Surrogate-model predictions

Q: What does estimated r2SCAN+rVV10 give for Pm-3n V3Si(100) on Fm-3m Rb2S(111) (remark: this method failed a lab check: work of separation)?
A: The work of interfacial separation is 0.97 J/m^2.

Task: estimate the estimated r2SCAN+rVV10 result for the V(110)/RhSi(110) (FeSi type) interface (remark: this method has passed no lab check, and failed one on pairs that react).
Answer: work of separation (WoS) 4.34 J/m^2

Q: What does estimated r2SCAN+rVV10 give for BaTiF6(11-20) (R-3m) on SrS(100) (Fm-3m)?
A: The work of interfacial separation is 0.4 J/m^2.

Task: estimate the estimated r2SCAN+rVV10 result for P42/mnm RuO2(110) on Pnma YCuS2(100) (remark: this method failed a lab check: work of separation).
Answer: work of interfacial separation 2.01 J/m^2

Task: estimate the estimated r2SCAN+rVV10 result for the Fe(110)/TiB(210) (FeB type) interface (remark: this method has passed no lab check, and failed one on pairs that react).
Answer: work of separation (WoS) 4.46 J/m^2

Q: What does estimated r2SCAN+rVV10 give for Im-3m Nb(110) on Imm2 Cu2GeTe3(121)?
A: The work of interfacial separation is 2.65 J/m^2.

Task: estimate the estimated r2SCAN+rVV10 result for Fm-3m Al(100) on Cmcm BaPdS2(110) (remark: this method failed a lab check: work of separation).
Answer: work of interfacial separation 0.65 J/m^2

Task: estimate the estimated r2SCAN+rVV10 result for Li(110) (Im-3m) on YB6(110) (Pm-3m).
Answer: work of interfacial separation 2.51 J/m^2

Q: What does estimated r2SCAN+rVV10 give for PrCd(110) (Pm-3m) on MgAl2O4(110) (Fd-3m) (remark: this method failed a lab check: work of separation)?
A: The work of interfacial separation is 1.65 J/m^2.

Task: estimate the estimated r2SCAN+rVV10 result for P63/mmc Al5C3N(0001) on Fd-3m C(111).
Answer: work of interfacial separation 2.33 J/m^2

Q: What does estimated r2SCAN+rVV10 give for Cu3Ge(100) (Pmmn) on SrGeTeO6(0001) (P312) (remark: this method failed a lab check: work of separation)?
A: The work of interfacial separation is 0.45 J/m^2.

Q: What does estimated r2SCAN+rVV10 give for Pm-3m HfIr3(111) on P42/mnm TiO2(101) (remark: this method failed a lab check: work of separation)?
A: The work of interfacial separation is 2.22 J/m^2.

Task: estimate the estimated r2SCAN+rVV10 result for the Sc(0001)/SnO2(101) (rutile type) interface (remark: this method failed a lab check: a work of adhesion's change between two substrates).
Answer: work of separation (WoS) 6.82 J/m^2

Task: estimate the estimated r2SCAN+rVV10 result for the Hf(0001)/C-ended W2C(110) (ζ-Fe2N type) interface (remark: this method has passed no lab check, and failed one on pairs that react).
Answer: work of separation (WoS) 4.79 J/m^2

Task: estimate the estimated r2SCAN+rVV10 result for Y5Si3(0001) (P6_3/mcm) on WN(10-10) (P-6m2).
Answer: work of interfacial separation 2.1 J/m^2

Q: What does estimated r2SCAN+rVV10 give for R32 Ni3S2(10-11) on Fm-3m VH2(110)?
A: The work of interfacial separation is 2.18 J/m^2.

Q: What does estimated r2SCAN+rVV10 give for Ru(0001) (P6_3/mmc) on ZrGe(110) (Pnma)?
A: The work of interfacial separation is 3.48 J/m^2.

Task: estimate the estimated r2SCAN+rVV10 result for ThOS(001) (P4/nmm) on PbTiO3(100) (P4mm).
Answer: work of interfacial separation 1.04 J/m^2

Q: What does estimated r2SCAN+rVV10 give for Pt2Ge3(100) (Pnma) on CaAg(010) (Cmcm)?
A: The work of interfacial separation is 2.18 J/m^2.

Task: estimate the estimated r2SCAN+rVV10 result for Cr2AlC(0001) (P6_3/mmc) on CuI(110) (F-43m) (remark: this method failed a lab check: work of separation).
Answer: work of interfacial separation 1.68 J/m^2

Task: estimate the estimated r2SCAN+rVV10 result for Hf(0001) (P6_3/mmc) on YIr2(100) (Fd-3m).
Answer: work of interfacial separation 4.66 J/m^2

Q: What does estimated r2SCAN+rVV10 give for Nb3Ge(100) (Pm-3n) on La2O3(01-11) (P-3m1) (remark: this method failed a lab check: work of separation)?
A: The work of interfacial separation is 1.6 J/m^2.

Q: What does estimated r2SCAN+rVV10 give for Ta2C(01-11) (P-3m1) on ThN(111) (Fm-3m)?
A: The work of interfacial separation is 3.01 J/m^2.

Task: estimate the estimated r2SCAN+rVV10 result for ScVO4(101) (I4_1/amd) on HfSiO4(101) (I4_1/amd).
Answer: work of interfacial separation 3 J/m^2